# room-temperature ML-estimated transverse sound speed for CaH4Se4O15
value = '2077 m/s'